formula  method  remark  electron barrier from the first layer into the second [eV]
PbGeO3/AgTaO3 on NaTaO3(001)  an ML model of a dielectric-dependent hybrid+SOC  this method failed a lab check  2.09